ML-r2SCAN and r2SCAN+rVV10 predicts that Na2S3 (space group Cmc21) has a static dielectric constant of 8.3. ML-r2SCAN predicts that Y3Ta3Mo2Ru4O24 (space group C2/c) has a static dielectric constant of 33.4. ML-r2SCAN and HSE06 predicts that Ba2LuO6Pa (space group #225) has a static dielectric constant of 26.4. ML-r2SCAN, with HSE06's ε∞ predicts that Ba2Mg4Al2O9 (space group Cm) has a static dielectric constant of 11.0.